Estimates for ideal, clean interfaces

formula & functional & work of separation (WoS) [J/m2] \\
\hline
hexagonal VP (10$\bar{1}$0) grown on cubic YP (100) & surrogate r²SCAN+rVV10 & 0.9 \\